Estimates, from a fitted model

For each compound: ML-estimated high-frequency permittivity; ML-estimated Vickers hardness H_V [HV]; ML-estimated modulus of elasticity [gigapascals]; ML-estimated shear modulus [gigapascals]; ML-estimated thermal conductivity [W/(cm K)]
Sr4Ni2PbS4Cl6 4.53, 186, 54, 21, 0.008
LiCr0.94Sb0.06S2 7.9, 313, 99, 41, 0.019
strontium vanadium cobalt oxide SrV2CoO7 4.02, 549, 90, 35, 0.020
chromium manganese oxide Cr0.85Mn0.15O1.01 5.5, 938, 164, 64, 0.052
Eu2BN2Cl (P21/m) 4.40, 465, 71, 27, 0.036
Ba6Ge2Mg3O28P6 2.84, 551, 113, 45, 0.018
GdCl1.8Br1.2 3.73, 112, 35.8, 14, 0.012
scandium tantalum oxide ScTaO4 4.56, 856, 228, 90, 0.051